| formula | symmetry | theory | G [GPa] |
|---|---|---|---|
| PtCdK2Se2S2 | P321, No. 150 | ML-r2SCAN+rVV10 | 18.6 |
| Rh3MnSr4 | Imm2, No. 44 | ML-r²SCAN | 18.6 |